Estimated by a model fitted to DFT

| crystal | symmetry | system | theory | remark | result |
|---|---|---|---|---|---|
| elemental silicon | - | carbon hopping between interstitial positions, 1- charge state | ML-r2SCAN meta-GGA | - | migration barrier 0.55 eV |
| ferroelectric orthorhombic hafnium dioxide | - | scandium incorporated on the hafnium sublattice neighboring phosphorus incorporated on the oxygen sublattice | ML-predicted HSE06 hybrid DFT | shallow levels aren't counted | trap level Et − Ev (+4/+6) 1.55 eV |
| aluminium nitride | - | oxygen at an interstitial site neighboring titanium incorporated on the aluminum sublattice | ML-predicted HSE06 hybrid DFT | shallow levels aren't counted | trap level Et − Ev (-1/+1) 2.35 eV |
| β-gallia | C2/m, monoclinic | missing gallium atom neighboring strontium incorporated on the gallium sublattice | surrogate HSE06 hybrid DFT | - | binding energy ((Sr(Ga)-v(Ga))⁻³ formed from Sr(Ga)⁻¹ + v(Ga)⁻², > 0 is attractive) 0.14 eV |
| 4H-carborundum | - | titanium incorporated on the silicon sublattice neighboring titanium incorporated on the silicon sublattice | surrogate HSE06 hybrid DFT | shallow levels aren't counted | trap level Et − Ev (-1/0) 2.85 eV |
| indium monophosphide | - | nickel at an interstitial site neighboring carbon incorporated on the phosphorus sublattice | surrogate HSE06 hybrid DFT | shallow levels aren't counted | trap level Et − Ev (0/+1) 0.6 eV |
| gallium mononitride | - | lithium incorporated on the gallium sublattice neighboring a gallium antisite on the nitrogen site | surrogate HSE06 hybrid DFT | - | binding energy ((Ga(N)-Li(Ga))⁺² formed from Ga(N)⁺³ + Li(Ga)⁻¹, > 0 is attractive) 5.4 eV |
| anatase titanium(IV) oxide | - | tin incorporated on the titanium sublattice neighboring beryllium incorporated on the titanium sublattice | surrogate HSE06 hybrid DFT | - | binding energy (neutral pair from neutral constituents, > 0 is attractive) 0.28 eV |
| corundum (aluminium oxide) | - | tin incorporated on the aluminum sublattice neighboring silicon incorporated on the aluminum sublattice | ML-estimated HSE06 hybrid DFT | shallow levels aren't counted | trap level Et − Ev (-4/-2) 8.09 eV |
| InGaZnO4 | P2/m | N on O's site next to Sr on Ga's site, an ordered alloy | surrogate HSE06 hybrid DFT | - | binding energy ((N(O)-Sr(Ga))⁻² formed from N(O)⁻¹ + Sr(Ga)⁻¹, > 0 is attractive) -0.89 eV |
| monoclinic ordered Hf₀.₅Zr₀.₅O₂ | Pc, monoclinic | lithium incorporated on the hafnium sublattice neighboring lanthanum incorporated on the hafnium sublattice, long-range-ordered alloy | estimated HSE06 hybrid DFT | shallow levels aren't counted | trap level Et − Ev (-1/0) 1.15 eV |
| alpha-quartz silicon(IV) oxide | - | nitrogen at an interstitial site neighboring a missing silicon atom | ML-estimated HSE06 hybrid DFT | shallow levels aren't counted | trap level Et − Ev (0/+1) 2.67 eV |
| ZrO2 | P21/c | Cr migration by the interstitial mechanism, monoclinic, charge +2 | surrogate r2SCAN meta-GGA | - | migration barrier 2.62 eV |
| β-trisilicon tetranitride | - | sodium at an interstitial site neighboring lithium incorporated on the silicon sublattice | ML-HSE06 hybrid DFT | shallow levels aren't counted | trap level Et − Ev (-1/0) 1.26 eV |
| cubic carbon | Fd3̄m, cubic | substitutional antimony neighboring substitutional gallium | surrogate HSE06 hybrid DFT | - | binding energy ((Ga(C)-Sb(C))⁰ formed from Ga(C)⁻¹ + Sb(C)⁺¹, > 0 is attractive) -0.55 eV |
| zircon-type hafnium(IV) silicate | - | carbon at an interstitial site neighboring a missing silicon atom | ML-estimated HSE06 hybrid DFT | shallow levels aren't counted | trap level Et − Ev (-2/-1) 3.88 eV |